Estimated by a model fitted to DFT

monoclinic HfO2, Be occupying one Hf site paired with substitutional Zr on the Hf site at nearest-neighbour distance
functional: ML-HSE06
reaction energy gain for Be_Hf(+2) + Zr_Hf(0) → Be_Hf–Zr_Hf(+2): 0.07 eV